Machine-learning estimates, not calculations

Crystal & Space group & Case & Functional & Remark & Result \\
\hline
InGaZnO4 & P2/m & Ag on Zn's site next to Ta on Ga's site, an ordered alloy & ML-HSE06 & shallow levels aren't counted & transition level above valence band (+2/+1) 0.35 eV \\
θ-Al2O3 & - & Br at a site normally held by O and substitutional Ga on the Al site side by side & ML-estimated HSE06 & shallow levels aren't counted & location of ε(+1/-1) above the valence band edge 5.92 eV \\
monoclinic HfO2 & - & Nb_Hf-Re_Hf complex & ML-HSE06 & shallow levels aren't counted & +1/0 level, VBM-referenced 3.72 eV \\
β-Ga2O3 & - & B replacing a Ga atom paired with a Cl_O substitution & ML-estimated HSE06 & shallow levels aren't counted & position of the +2/+1 level above the VBM 0.13 eV \\
rhombohedral LaAlO3 & - & first-neighbour pair formed by C at an interstitial site and an empty La lattice site & ML-predicted HSE06 & shallow levels aren't counted & E(+3/+1) − E_VBM 0.2 eV \\
anatase (TiO2) & - & Cl substituting for O and the S_O substitutional defect side by side & ML-estimated HSE06 & shallow levels aren't counted & +3/+1 charge-state transition energy above the VBM 2.23 eV \\
germanium & - & one Cl atom in place of a host Ge atom paired with Zn at a site normally held by Ge at nearest-neighbour distance & ML-predicted HSE06 & shallow levels aren't counted & position of the 0/-1 level above the VBM 0.67 eV \\
hexagonal GaN & - & Ga on N's site next to interstitial Ga & ML-predicted HSE06 & shallow levels aren't counted & ε(+1/-1) referenced to the valence band edge 2.93 eV \\